Surrogate-model predictions (not calculations):

With ML-r2SCAN+rVV10, we obtain for orthorhombic CsRbLiI₃ in Cmcm, no. 63 a predicted lowest direct energy gap with spin–orbit effects of 4.1 eV.
With ML-HSE, we obtain for monoclinic CaY₂Po₄ in P2/m, no. 10 a predicted lowest direct energy gap with spin–orbit effects of 0.4 eV.
Calculations on monoclinic Cs₁₁Tl₆Br₂₉ in C2/m, no. 12 with ML-HSE yield a predicted lowest direct energy gap with spin–orbit effects of 1.8 eV.
Calculations on trigonal YRuGaH₆ in P312, no. 149 with ML-HSE yield a predicted lowest direct energy gap with spin–orbit effects of 2.7 eV.
Calculations on tetragonal CuC₈F₁₆Gd₄I in I4, no. 79 with ML-r2SCAN+rVV10 yield a predicted lowest direct energy gap with spin–orbit effects of 2.2 eV.
Calculations on Na2TmSO4(PO4) in Ibca with ML-r²SCAN (remark: 4f levels left out) yield a predicted lowest direct energy gap with spin–orbit effects of 6.1 eV.
Calculations on monoclinic Pb₅C₃Ti₂O₁₅ in Cm, no. 8 with ML-HSE yield a predicted lowest direct energy gap with spin–orbit effects of 3.8 eV.
Calculations on monoclinic TlMn₂InTe₄ in Pm, no. 6 with ML-HSE yield a predicted lowest direct energy gap with spin–orbit effects of 1.4 eV.
With ML-GW (G₀W₀@r2SCAN), we obtain for monoclinic LaTa₃O₉ in P2₁/m, no. 11 a predicted lowest direct energy gap with spin–orbit effects of 5.1 eV.
With ML-HSE, we obtain for rhombohedral Ca₃LaTa₃N₈ in R3̄m, no. 166 a predicted lowest direct energy gap with spin–orbit effects of 0.8 eV.
With ML-HSE, we obtain for Ag2HgSiTeS3 in C2/m a predicted lowest direct energy gap with spin–orbit effects of 1.3 eV.
Calculations on C11H13F3O7 in P21 with ML-r2SCAN+rVV10 yield a predicted lowest direct energy gap with spin–orbit effects of 5.4 eV.
Calculations on Cd2SBrCl in C2/m with ML-HSE yield a predicted lowest direct energy gap with spin–orbit effects of 3.1 eV.
Calculations on tetragonal Na₃SbO₃ in P4̄2₁c, no. 114 with ML-r2SCAN+rVV10 yield a predicted lowest direct energy gap with spin–orbit effects of 3.3 eV.
Calculations on orthorhombic digold trioxide in Pbcn, no. 60 with ML-GW (G₀W₀@r2SCAN) yield a predicted lowest direct energy gap with spin–orbit effects of 2.2 eV.
With ML-r²SCAN, we obtain for tetragonal CsRb₃Ra₂Pa₄O₁₄ in I4/mmm, no. 139 a predicted lowest direct energy gap with spin–orbit effects of 3.0 eV.
Calculations on tetragonal Li₄TiS₄ in I4̄m2, no. 119 with ML-HSE yield a predicted lowest direct energy gap with spin–orbit effects of 3.7 eV.
Calculations on orthorhombic Ca₂LaPaN₄ in P222, no. 16 with ML-HSE yield a predicted lowest direct energy gap with spin–orbit effects of 2.2 eV.
Calculations on orthorhombic MgTeO₄ in Pnc2, no. 30 with ML-r²SCAN yield a predicted lowest direct energy gap with spin–orbit effects of 2.3 eV.
Calculations on tetragonal RbIF₈ in P4/nmm, no. 129 with ML-HSE yield a predicted lowest direct energy gap with spin–orbit effects of 3.9 eV.
Calculations on tetragonal SrGe₂As₂ in P4₂mc, no. 105 with ML-HSE yield a predicted lowest direct energy gap with spin–orbit effects of 0.7 eV.
With ML-HSE, we obtain for monoclinic LiPaCl₆ in C2/m, no. 12 a predicted lowest direct energy gap with spin–orbit effects of 3.9 eV.
With ML-r2SCAN+rVV10, we obtain for rhombohedral Cs₅CoBi₂ in R3̄m, no. 166 a predicted lowest direct energy gap with spin–orbit effects of 0.6 eV.
With ML-r²SCAN, we obtain for PtSb(PO4)3 in R3c a predicted lowest direct energy gap with spin–orbit effects of 2.1 eV.